Surrogate-model predictions

{"formula": "3C-SiC", "case": "carbon-vacancy-assisted migration of carbon-site vanadium, q = 0", "xc": "surrogate r2SCAN meta-GGA", "migration barrier [eV]": 5}
{"formula": "zinc-blende CdTe", "case": "Ti interstitial in the +2 charge state", "xc": "estimated HSE06", "migration barrier [eV]": 1.11}
{"formula": "BAs", "sg": "F-43m, cubic", "case": "interstitial vanadium diffusion, zinc-blende, q=0", "xc": "surrogate r2SCAN", "migration barrier [eV]": 1.71}
{"formula": "SnO", "sg": "P4/nmm", "case": "interstitial Cu atom with charge +2, tetragonal", "xc": "ML-estimated r2SCAN", "migration energy [eV]": 0.67}
{"formula": "ZrO2", "case": "In(i) in the +1 charge state, tetragonal", "xc": "ML-predicted r2SCAN", "activation energy for migration [eV]": 1.43}
{"formula": "α-quartz SiO2", "case": "B interstitial in charge state 0", "xc": "ML-r2SCAN", "migration energy [eV]": 2.02}
{"formula": "fluorite-type NiSi2", "case": "Mg_Si-V_Si pair", "xc": "ML-r2SCAN", "energy barrier for diffusion (excluding formation) [eV]": 1.99}
{"formula": "Hf0.5Zr0.5O2 in hafnia's polar orthorhombic form, with Hf and Zr in alternate (001) planes", "case": "Bi atom at an interstitial site carrying total charge +3", "xc": "surrogate r2SCAN", "rate-limiting migration barrier [eV]": 1.92}
{"formula": "rutile GeO2", "case": "Br_int in charge state +1", "xc": "surrogate r2SCAN", "hopping barrier for long-range diffusion [eV]": 0.69}
{"formula": "Si", "case": "substitutional Sr on the Si sublattice diffusing with a Si vacancy, q = -4, diamond-cubic", "xc": "ML-r2SCAN", "migration enthalpy [eV]": 2.66}
{"formula": "AlAs", "sg": "F-43m", "case": "Br_As bound to a nearest-neighbour As vacancy with charge -1, zinc-blende", "xc": "ML-r2SCAN", "kinetic barrier to long-range diffusion [eV]": 2.86}
{"formula": "Si3N4", "sg": "P63/m", "case": "Nb interstitial, q = 0, β-phase", "xc": "estimated r2SCAN", "diffusion barrier [eV]": 0.9}
{"formula": "Rh", "case": "Ge(Rh) diffusing via V(Rh), fcc", "xc": "ML-estimated r2SCAN", "migration energy [eV]": 1.51}
{"formula": "hafnon, HfSiO4", "case": "Ti atom at an interstitial site [+3]", "xc": "surrogate HSE06", "hopping barrier for long-range diffusion [eV]": 0.68}
{"formula": "W", "sg": "Im-3m", "case": "Li_W–V_W complex, bcc", "xc": "surrogate r2SCAN", "migration barrier [eV]": 1.8}
{"formula": "SnO2", "case": "-5 state of Lu_Sn with a neighbouring V_Sn, rutile", "xc": "surrogate r2SCAN", "diffusion barrier [eV]": 2.89}